Surrogate-model predictions

## Fddd TiSi2(001) on P21/c As2Se3(010)
ML-r2SCAN+rVV10 results
remark: this method failed a lab check: work of separation
ideal work of separation: 1.49 J m⁻²

## Fd-3m Ge(111) on F-43m InP(111)B
ML-r2SCAN+rVV10 results
ideal work of separation: 1.82 J m⁻²

## TbHg (110) (Pm-3m)/K₂Pt (111) (Fm-3m) interface
ML-r2SCAN+rVV10 results
remark: this method failed a lab check: work of separation
ideal work of separation: 1.09 J m⁻²

## FeNi₃ (111) (Pm-3m)/PbTiO₃ (100) (P4mm) interface
ML-r2SCAN+rVV10 results
remark: this method failed a lab check: work of separation
ideal work of separation: 1.65 J m⁻²

## P63/mcm Sc5Si3(0001) on Fm-3m Mg2Sn(111)
ML-r2SCAN+rVV10 results
remark: this method failed a lab check: work of separation
ideal work of separation: 2.17 J m⁻²

## HfMo₂ (111) (Fd-3m)/Ti₂GaC (0001) (P6₃/mmc) interface
ML-r2SCAN+rVV10 results
ideal work of separation: 5.48 J m⁻²

## PtGe (001) (Pnma)/SrNbO₃ (010) (Pnma) interface
ML-r2SCAN+rVV10 results
ideal work of separation: 1.66 J m⁻²

## Ti (10-10) (P6₃/mmc)/NdTe (100) (Fm-3m) interface
ML-r2SCAN+rVV10 results
ideal work of separation: 2.21 J m⁻²